Tc2FeB2 (Pmn21) | ML-r2SCAN | C44: 182.1 GPa
CsPdAs (Immm) | ML-r2SCAN | calculated density: 5.64 g/cc
Mn2NbGa (Fm-3m) | ML-r2SCAN (remark: probably metallic, and in good metals electrons carry most of the heat) | minimum phonon thermal conductivity: 0.95 W m-1 K-1
monoclinic Cu7 Hf2 Ir1 P4 (P2/m, No. 10) | ML-r2SCAN | 550 nm reflectance: 49.9 %